compound; symmetry; theory; density ρ [g/cm³]
CsBa2Ta3O10; P4/mmm; ML-DFT (r2SCAN); 7.3
Zr2RuO6; P-1; ML-DFT (r2SCAN); 6.2
Lu2 Se3 Te3 Y2; Fddd, orthorhombic; ML-r2SCAN+rVV10; 6.2
HfP2S8; C2/m; ML-r2SCAN+rVV10; 3.2
Cr1 O8 V1 Y2; F222, orthorhombic; ML-DFT (r2SCAN); 4.3
P2 Ra1 Sr2; P-3m1, trigonal; ML-r2SCAN+rVV10; 4.3
Sr3Ta3Sn; Cmcm; ML-DFT (r2SCAN); 7.4
Ba3 Ir4 Zn4; Immm, orthorhombic; ML-DFT (r2SCAN); 10
Br2 Er2 Pb1; R-3m, rhombohedral; ML-HSE06+D3; 8.0
HfMgIn13PdAu9; R3m; ML-DFT (r2SCAN); 11
K2 Mg1 S4 Si1; I-42m, tetragonal; ML-hybrid DFT (HSE06); 2.2
Al3 As8 B9 N4; Cm, monoclinic; ML-r2SCAN+rVV10; 4.0